Estimated by a model fitted to DFT

ML-predicted HSE predicts that a nearest-neighbor C$_\text{Si}$–Sn$_\text{Hf}$ pair in zircon-type hafnium silicate has a binding energy (positive if they attract) (between neutral defects) of 0.23 eV.
ML-predicted HSE gives a nearest-neighbor C$_\text{O}$–F$_\text{i}$ pair in rutile (titanium dioxide) a binding energy (positive if they attract) (C_O(+2) + F_i(-1) → C_O–F_i(+1)) of 0.84 eV.